## InGaP (25% In)/AlGaP (75% Al) interface, strained to ZnS (001)
ML-HSE06 + SOC results
remark: this method failed a lab check
electron barrier from the first layer into the second: -0.39 eV

## Ca(111) [Fm-3m]/K2HgO2(001) [I4/mmm] junction
ML-r2SCAN+rVV10 results
remark: this method failed a lab check
work of separation: 1.45 J/m²

## PbCdInNbO6 in P-1, triclinic
ML-r2SCAN+U results
bulk modulus: 139 GPa

## glassy Ge30Si30In10Te30
ML-r²SCAN results
remark: a learned potential made the glass
static dielectric constant: 22.6

## Hf3Ru5B2 in P4/mbm, (100) surface
ML-r²SCAN results
surface energy: 2.85 J/m2

## SrMo2TeO9 in P2, monoclinic
ML-r2SCAN+rVV10 results
predicted band gap: 3.01 eV

## B3CN3O3F20 in P1, triclinic, at 300 K
ML-r²SCAN results
isotopically pure lattice thermal conductivity: 0.70 W/(m K)

## AlScGeO5 in C2/c
ML-r²SCAN results
electron effective mass: 0.50 m_e

## Rb2CoP3O7 in P21/c, monoclinic
ML-r²SCAN results
shear modulus: 14.1 GPa

## MgTiPtV in F-43m, cubic
ML-r²SCAN results
shear modulus: 70 GPa

## glassy Si27Sb28Te45
ML-HSE results
remark: a learned potential made the glass
predicted gap without tail states: 1.44 eV

## TlSm2AuSe4 in Cmcm, orthorhombic
ML-r2SCAN+rVV10 results
formation energy: -1.47 eV/atom

## KNaGa2S4 in R3c, rhombohedral
ML-r²SCAN results
electron effective mass: 0.37 m_e

## glassy 74.4SiO2–11.1P2O5–14.4TiO2 (mol%)
ML-r2SCAN with HSE06's shift results
remark: a learned potential made the glass; this method failed a lab check
predicted Tauc gap: 4.73 eV

## Ca3Mn2Ge3O12 in I41/a
ML-HSE results
predicted band gap: 2.99 eV

## Ba2Rh3IrGe4 in P-4m2, tetragonal
ML-r²SCAN results
predicted band gap: 0.00 eV